A fitted model's guesses for materials that may not exist (not first-principles results)

| Formula | Space group | Functional | Formation energy per atom including spin-orbit coupling [eV/atom] |
|---|---|---|---|
| Ra₃SnS₅ | No. 166 | ML-r2SCAN+rVV10 | -1.8 |
| Y₄Ag₅Te₅As₃P | No. 38 | ML-r2SCAN+rVV10 | -0.8 |